cubic CuI(110) deposited on orthorhombic Ba2ZnAs2(010), coincidence cell 2 was studied in ML-r2SCAN+rVV10, where its interface dipole Δ equals 1.72 eV.
O3SrTi [P21/c] was studied in ML-r2SCAN, where its lattice vibrational free energy at 600 K equals -62 meV per atom.
Within ML-r2SCAN, GaZn3 [P63/mmc] is found to have a Debye temperature (ΘD) of 211 K.
A native scandium interstitial (Sc_i) in Al5O12Sc3 [Ia-3d] (optimal growth conditions for forming the defect) was studied in ML-r2SCAN with HSE06 band edges (remark: further charges may be stable), where its energy of formation for net charge +2 with the electron chemical potential at the VBM equals -3.17 eV.
Within ML-r2SCAN shifted to the HSE06 gap, MnO4Ra [I41/a] is found to have a predicted absorption onset relative to the band gap of 0.103 eV.
Y4Al21V3Pd9Pt3 [Fm-3m] was studied in ML-r2SCAN, where its reflectance at 650 nm equals 49.3 %.
CaN4Ti2V [P2/c] was studied in ML-r2SCAN, where its absolute DOS spin polarization at EF equals 0.0 %.
Zn2Ge3O8 [C2/m] was studied in ML-r2SCAN, where its Fröhlich α (holes) equals 4.1.